- amorphous Al38.8Sc7.4O23.2N30.7: ML-r2SCAN with HSE06's shift (remark: a learned potential made the glass; this method failed a lab check) estimated Tauc band gap 4.14 eV
- amorphous Si45Al41La14 oxynitride with 18% N: ML-r2SCAN with HSE06's shift (remark: a learned potential made the glass; this method failed a lab check) estimated Tauc band gap 5.51 eV
- amorphous Hf63Ga22Y15 oxide: ML-r2SCAN with HSE06's shift (remark: a learned potential made the glass; this method failed a lab check) estimated Tauc band gap 5.31 eV
- amorphous Zn-Ge-W-Te-O (cation ratio Zn:Ge:W:Te = 56:20:15:9): ML-r2SCAN with HSE06's shift (remark: a learned potential made the glass; this method failed a lab check) estimated Tauc band gap 3.91 eV
- amorphous Ti-Lu-Zr-O (cation ratio Ti:Lu:Zr = 56:33:11): ML-r2SCAN with HSE06's shift (remark: a learned potential made the glass; this method failed a lab check) estimated Tauc band gap 4.26 eV
- amorphous Ti76Zn12Hf9Si3 oxide: ML-r2SCAN with HSE06's shift (remark: a learned potential made the glass; this method failed a lab check) estimated Tauc band gap 4.08 eV
- amorphous Si-Mg-B-Al-O (cation ratio Si:Mg:B:Al = 68:14:13:5): ML-r2SCAN with HSE06's shift (remark: a learned potential made the glass; this method failed a lab check) estimated Tauc band gap 6.99 eV
- amorphous Ba-doped Bi2O3 (22 cation % Ba): ML-r2SCAN with HSE06's shift (remark: a learned potential made the glass; this method failed a lab check) estimated Tauc band gap 2.98 eV
- amorphous Ca61Ge39 oxide: ML-r2SCAN with HSE06's shift (remark: a learned potential made the glass; this method failed a lab check) estimated Tauc band gap 4.66 eV
- amorphous Cr54Nb46 oxynitride with 24% N: ML-r2SCAN with HSE06's shift (remark: a learned potential made the glass; this method failed a lab check) estimated Tauc band gap 3.36 eV
- amorphous silver-selenium-sulfur (4 at.% Ag, 84 at.% Se and 12 at.% S): ML-r2SCAN with HSE06's shift (remark: a learned potential made the glass; this method failed a lab check) estimated Tauc band gap 1.22 eV
- amorphous germanium-phosphorus-tellurium-sulfur (15 at.% Ge, 10 at.% P, 39 at.% Te and 36 at.% S): ML-r2SCAN with HSE06's shift (remark: a learned potential made the glass; this method failed a lab check) estimated Tauc band gap 0.93 eV
- amorphous silicon-arsenic-tellurium (28 at.% Si, 52 at.% As and 20 at.% Te): ML-r2SCAN with HSE06's shift (remark: a learned potential made the glass; this method failed a lab check) estimated Tauc band gap 0.98 eV
- amorphous La48B23Sr22Al7 oxide: ML-r2SCAN with HSE06's shift (remark: a learned potential made the glass; this method failed a lab check) estimated Tauc band gap 5.29 eV
- amorphous germanium-antimony-selenium-sulfur (14 at.% Ge, 38 at.% Sb, 17 at.% Se and 31 at.% S): ML-r2SCAN with HSE06's shift (remark: a learned potential made the glass; this method failed a lab check) estimated Tauc band gap 0.92 eV
- amorphous Si36Al4O24N36: ML-r2SCAN with HSE06's shift (remark: a learned potential made the glass; this method failed a lab check) estimated Tauc band gap 5.03 eV
- amorphous germanium-tellurium-selenium (45 at.% Ge, 40 at.% Te and 15 at.% Se): ML-r2SCAN with HSE06's shift (remark: a learned potential made the glass; this method failed a lab check) estimated Tauc band gap 0.46 eV
- amorphous Si-Ba-Al-O (cation ratio Si:Ba:Al = 47:29:24): ML-r2SCAN with HSE06's shift (remark: a learned potential made the glass; this method failed a lab check) estimated Tauc band gap 6.15 eV
- amorphous Zr-Zn-O (cation ratio Zr:Zn = 74:26): ML-r2SCAN with HSE06's shift (remark: a learned potential made the glass; this method failed a lab check) estimated Tauc band gap 5.03 eV
- amorphous (Hf0.67Ge0.33)O2: ML-r2SCAN with HSE06's shift (remark: a learned potential made the glass; this method failed a lab check) estimated Tauc band gap 5.23 eV
- amorphous Ga-La-Zr-O (cation ratio Ga:La:Zr = 69:20:11): ML-r2SCAN with HSE06's shift (remark: a learned potential made the glass; this method failed a lab check) estimated Tauc band gap 4.42 eV
- amorphous La38Hf36S26 oxide: ML-r2SCAN with HSE06's shift (remark: a learned potential made the glass; this method failed a lab check) estimated Tauc band gap 5.74 eV
- amorphous Ta-Bi-O (cation ratio Ta:Bi = 64:36): ML-r2SCAN with HSE06's shift (remark: a learned potential made the glass; this method failed a lab check) estimated Tauc band gap 4.17 eV
- amorphous Y-doped Ta2O5 (18 cation % Y): ML-r2SCAN with HSE06's shift (remark: a learned potential made the glass; this method failed a lab check) estimated Tauc band gap 4.73 eV